Predictions of a model fitted to DFT for possibly hypothetical materials.

Sn-terminated Ti2SnC(0001) covered by Cd(0001) / ML-r²SCAN+rVV10 (remark: this method failed a lab check) / work of separation: 1.20 J/m²
α-PbBiVO5, (100) surface plane / ML-r2SCAN / surface energy: 0.31 J/m²